Machine-learning estimates, not calculations

ML-estimated HSE06 gives B on Hf's site next to Mg on Hf's site in monoclinic HfO2 [P21/c] a binding energy (attraction positive) for B_Hf(-1) + Mg_Hf(0) → B_Hf–Mg_Hf(-1) of 1.28 eV.